Approximate values from a learned model for real and hypothetical materials (not simulated directly):

Er4 Ge6 Te5 in I4/mmm | ML-r2SCAN+rVV10 (remark: 4f levels left out) | estimated bandgap: 0.0 eV
B1 Ba3 Bi6 Cd3 P1 Rb6 in P-1 | ML-r2SCAN+rVV10 | modulus of elasticity in shear: 10 GPa
B4 Nb4 Ta1 Zr3 in Cmcm, niobium vacancy hopping, path: the easiest | ML-r2SCAN on a learned potential's paths | activation barrier for hopping: 2.1 eV
Hf1 Ni1 Zn5 in P4/mmm | ML-r2SCAN | modulus of elasticity in shear: 54 GPa
a-Zr0.84Nb0.16O2.08 | ML-r2SCAN (remark: a learned potential made the glass) | static relative permittivity: 24
Ba3 Ca1 S4 in R-3m | ML-r2SCAN+rVV10 | effective hole mass: 1.0 mₑ
O2 Sb1 Ti3 in Immm | ML-HSE06 | estimated bandgap: 0.0 eV
1L-Bi2Te3/HfSiS interface | ML-r2SCAN+rVV10 with HSE06 band edges (remark: this method failed a lab check) | ΦBn: -0.3 eV
K2V2Mo3O8 in Cm | ML-PBEsol | estimated bandgap: 0.0 eV
Al9 Co17 Si8 in Fm-3m | ML-r2SCAN | estimated bandgap: 0.0 eV
a-HfAlYSiOxNy (Hf:Al:Y:Si = 40:29:17:14, O:N = 84:16) | ML-r2SCAN+rVV10 (remark: a learned potential made the glass) | gravimetric density: 6.3 g/cm^3
La in P63/mmc, Sb in dilute solid solution | ML-r2SCAN | solution energy relative to the elemental solute: -2.4 eV